{"compound": "GeMg4O7Zn", "space_group": "Fddd, no. 70", "method": "ML-r²SCAN", "zero point energy [meV/atom]": 72}
{"compound": "P6Rb4Sr2Th2Zn", "space_group": "R-3m, no. 166", "method": "ML-r²SCAN+rVV10", "zero point energy [meV/atom]": 26}
{"compound": "LaSc3Cu4As4", "space_group": "Cm", "method": "ML-r²SCAN", "zero point energy [meV/atom]": 30}
{"compound": "BaMgO2", "space_group": "P4/mmm, no. 123", "method": "ML-r²SCAN", "zero point energy [meV/atom]": 51}
{"compound": "W2(SeO3)2(SeO4)", "space_group": "Cmc21", "method": "ML-r²SCAN+rVV10", "zero point energy [meV/atom]": 70}
{"compound": "AgInSeTe", "space_group": "P2_1/m, no. 11", "method": "ML-r²SCAN+rVV10", "zero point energy [meV/atom]": 20}
{"compound": "AgBeHgInTe4", "space_group": "I-4, no. 82", "method": "ML-r²SCAN+rVV10", "zero point energy [meV/atom]": 26}
{"compound": "GaCu6Ge", "space_group": "Ima2", "method": "ML-r²SCAN", "zero point energy [meV/atom]": 29}
{"compound": "Ca2O4SrZn", "space_group": "P2_1/c, no. 14", "method": "ML-r²SCAN", "zero point energy [meV/atom]": 52}
{"compound": "Ca3I8Rb2", "space_group": "C2/m, no. 12", "method": "ML-r²SCAN+rVV10", "zero point energy [meV/atom]": 16}
{"compound": "Ca3MnTe6", "space_group": "Cmc2_1, no. 36", "method": "ML-r²SCAN+rVV10", "zero point energy [meV/atom]": 21}
{"compound": "Ba2BiInS5", "space_group": "Cmc2_1, no. 36", "method": "ML-r²SCAN+rVV10", "zero point energy [meV/atom]": 29}
{"compound": "CsHoS4Si", "space_group": "P2_12_12_1, no. 19", "method": "ML-r²SCAN+rVV10", "zero point energy [meV/atom]": 41}
{"compound": "AlFO4Sr3", "space_group": "I4/mcm, no. 140", "method": "ML-r²SCAN", "zero point energy [meV/atom]": 56}
{"compound": "Ge4InN7Pb", "space_group": "P31c, no. 159", "method": "ML-r²SCAN", "zero point energy [meV/atom]": 75}
{"compound": "Y2Ni2O5", "space_group": "C2/c", "method": "ML-r²SCAN+U", "zero point energy [meV/atom]": 61}